Neural-network predictions for possibly hypothetical materials (not calculations).

Formula & Symmetry & System & Theory & Remark & Result \\
\hline
C2H4O2 & Pna2_1, No. 33 & - & ML-r2SCAN+rVV10 & - & estimated energy band gap 6.1 eV \\
orthorhombic PtGe(001) with a cubic Mo(110) overlayer & - & - & ML-r2SCAN+rVV10 & this method failed a lab check & work of separation W_sep 3.4 J m-2 \\
Zn2Fe(PO4)2(010) surface & P-1, No. 2 & - & an ML model of the study of adsorption in HSE06+D4 (starting from r2SCAN's structures) & - & HSE06-D4 E_ad of H 0.7 eV \\
YNiSn3 & Pbcm, No. 57 & - & ML-r²SCAN & - & estimated energy band gap 0.0 eV \\
Pd5Tl3(33-1) surface & C2/c, No. 15 & - & ML-r²SCAN & - & electron work function 4.3 eV \\
Cd3CaO4 & Pmn2_1, No. 31 & lithium replacing cadmium & ML-r2SCAN with HSE06 band edges & further charges may be stable & donor level (+1/0) above E_v 0.4 eV \\
ordered Ca2Al0.5Ga0.5GeN & P2_1, No. 4 & - & ML-r2SCAN+rVV10 & - & isotopically pure average lattice thermal conductivity at room temperature (r2SCAN, BTE) 4 W/(m K) \\
InB3N4 & Cm & In vacancy & ML-HSE06 & further charges may be stable & acceptor level (0/−1) above E_v 1.3 eV \\
KNiPS4 & I4/mcm, No. 140 & - & ML-r2SCAN+rVV10 & - & hole effective mass m_p* 4 m_e \\
Y5VCu3SO14 & I-4, No. 82 & - & ML-r2SCAN+U & - & electron band mass 3 m_e \\
a-AlSmO3 gate dielectric on MoS2 monolayer & - & - & ML-r2SCAN with hybrid band edges & a learned potential made the glass; this method failed a lab check; 4f levels left out & conduction band offset (AlSmO3 relative to MoS2) 3.2 eV \\
Li2CdHfF8 & I-4 & - & ML-r²SCAN & - & electron band mass 0.8 m_e \\
a-Zr0.8Si0.2O2 gate dielectric on InAs & - & - & ML-r2SCAN with hybrid band edges & a learned potential made the glass; this method failed a lab check & conduction band offset (Zr0.8Si0.2O2 relative to InAs) 3.2 eV \\
crystalline Nb3TaN4 deposited on a-Al2O3, with 7 interfacial O atoms per nm² & - & - & ML-r²SCAN & a learned potential made the glass; this method failed a lab check & effective work function 5.8 eV \\
Fd-3m ZnAl2O4(110) on P63/m Si3N4(10-10) & - & - & ML-r2SCAN+rVV10 with HSE06 band edges & - & ΔE_v (ZnAl2O4 relative to Si3N4) -1.7 eV \\
PbSn0.25Ti0.75O3–AgNbO3 heterointerface (substrate: PrScO3(001)) & - & - & an ML model of a dielectric-dependent hybrid+SOC & this method failed a lab check & ΔE_v (PbSn0.25Ti0.75O3 relative to AgNbO3) 0.1 eV \\